Rough figures, taken from calculations and perturbed at random.

In approximate r²SCAN, the segregation free energy at grain boundaries (ΔF_seg) associated with Cl in Ir at 550 K is about -1.97 eV.
Approximate HSE puts the energy of segregation to the interface from within GaSb for InAs on (001) GaSb with Al substitution for Ga at the interface (1.33×10¹⁴ per cm²) at -0.02 eV.
Property: p-type Schottky barrier height; system: VIr on Cd2SeTe(001) (remark: this method failed its lab check); approximate r2SCAN with HSE06 band edges value: 0.86 eV.
With exchange and correlation described by approximate r²SCAN, the energy of segregation to the interface from within Si0.5Ge0.5 for an interstitial chlorine impurity at the film-substrate interface of Si0.5Ge0.5 on Si(111) (0.65×10¹⁴ per cm²) (remark: the alloy is an ordered stand-in) is 0.09 eV.
